Estimates, from a fitted model

Columns: ML-estimated bulk modulus [GPa]; ML-estimated Debye characteristic temperature [kelvin]
Sr3N [P63/mcm]: 21.8 159
cubic Fe₂Sr [Fd3̄m, cubic]: 62 251
NiBi₂S₄: 41.5 209
monoclinic RuSe₄Au [P2/c, monoclinic]: 53 222
V₆Sc₂DyAsO₂₂: 77 410
Bi₃TcSr₃Te₃O₁₇: 49.5 261
NbS₂F: 29.9 274
Ge₀.₉₄₉La₀.₀₅₁O₁.₉₈₄H₀.₀₁₉: 85 431
Cs₂Ta₃Br₉: 15.0 118
tetragonal Dy₂Sm₂SrO₇ [I4/mmm, tetragonal]: 134 400
Bi2O8PbSi2: 65 319
SiSe: 27.1 244
YbPd₀.₀₈Ni₀.₉₂Si₂: 119 367
ZrCu₂O₄: 146 451
WCo₂: 277 438
F₉MgRb₃Si: 39.0 319
hexagonal MnSiRh [P6̄2m, hexagonal]: 145 397
BiOBr0.66I0.34: 41.7 159
ZnGdS₂IO₆: 43.4 276
Rb₀.₂₄₉Mn₁.₇₂Se₂Ag₀.₅₈₁: 35.2 172
ZrCuMo: 159 345
Ta₀.₉₅Mo₀.₀₅: 203 266
Cu3P0.84S0.16: 117 291
Ca0.95Mo0.05MgSi: 56 464
MnTb: 55 225
AuI₃: 13.0 104
La0.71Ce0.29Co2As2: 94 333
TaCr2PO8: 135 555
Fe₂NS: 137 440
W₃Co₃N: 360 412
Er2Zr2O7: 171 515
Mn₃NaCl₇: 25.2 225